compound	space group	system	theory	remark	result
Al2TeS4	I4/m	Br on S's site	ML-r2SCAN+rVV10 with HSE06 band edges	further charges may be stable	transition level above valence band (+1/0) 1.64 eV
CuZn (110)/1L ZrNCl junction	-	-	ML-r2SCAN+rVV10	-	unrelaxed work of separation 0.28 J/m²
yttrium germanide YGe	P6₃/mmc	-	ML-r²SCAN	-	formation energy -0.91 eV/atom
Ag₂SbIrS₄(110)	Pmn2₁	from the bulk band edges	ML-r²SCAN	-	ionization energy 5.13 eV
Cs8CrTe7As7O4	C2/m	-	ML-GW (G₀W₀@HSE06)	-	estimated band gap 2.33 eV
(La₂O₃)₀.₄₀₅(Al₂O₃)₀.₃₉₆(SiO₂)₀.₁₉₈ glass	-	-	an ML model of a learned potential	-	density 4.59 g/cm³
K₂ScSi₄O₁₀F	I4/m	-	ML-r²SCAN	without LO-TO splitting	highest zone-center phonon frequency 1159 cm-1
W (110)/Sn-terminated SrSnO₃ (010) (orthorhombic perovskite structure) interface	-	-	ML-r2SCAN+rVV10	this method failed a lab check	work of separation 3.09 J/m²
Nb4Fe4Si7	I4/mmm	(112) surface	ML-r²SCAN	-	surface energy 2.25 J/m2
Ge₂₁Sb₃Te₆₈Se₈ glass	-	-	ML-r2SCAN+rVV10	a learned potential made the glass	density 5.36 g/cm³
scandium copper germanide Sc₂CuGe₄	Cmcm	(113) surface	ML-r²SCAN	-	work function 4.29 eV
potassium calcium chloride KCaCl₃	Cmcm	(110) surface, from the bulk band edges	ML-HSE06	-	ionization energy 8.04 eV
amorphous Ge54Ga13Se33	-	-	ML-r2SCAN with HSE06's shift	a learned potential made the glass; this method failed a lab check	estimated Tauc gap 0.67 eV
magnesium copper phosphide Mg₂Cu₅P	Pbam	-	ML-r²SCAN	-	plasma frequency 4.97 eV
(Ta₂O₅)₀.₇₅(HfO₂)₀.₂₁₄(Al₂O₃)₀.₀₃₆ glass	-	-	ML-r2SCAN+rVV10	a learned potential made the glass	Young's modulus 96 GPa
MnTi4Co5	R-3m	(11-20) surface	ML-r²SCAN	-	surface energy 2.38 J/m2
Au₂Bi contact to Si (001), with Ge segregated at the interface	-	-	ML-r2SCAN with HSE06 band edges	this method failed a lab check	electron barrier 0.60 eV
Ca₄Al intermetallic	Ibam	(001) surface	ML-r²SCAN	-	surface energy 0.51 J/m2
Bi₂ScO₄I	P4/mmm	-	ML-r2SCANh	without LO-TO splitting	highest zone-center phonon frequency 572 cm-1
manganese hafnium nitride MnHfN₂	Pmmn	(001) surface	an ML model of the study of adsorption in HSE06+D4 (starting from r2SCAN+rVV10's structures)	-	adsorption energy of O by HSE06+D4 0.27 eV
yttrium indium silicide Y₂In₃Si₂	C2/m	-	ML-r²SCAN	-	bulk modulus 73 GPa
Os (0001)/BP (110) (zinc blende structure) interface	-	-	ML-r2SCAN+rVV10 with HSE06 band edges	-	electron barrier 1.38 eV
CsBrO4	I41/amd	neutral Cs vacancy, Cs-rich	ML-r2SCAN+rVV10	-	formation energy 6.43 eV
Si₃As₁₆Sb₃₃S₄₈ glass	-	-	an ML model of a learned potential	-	density 3.99 g/cm³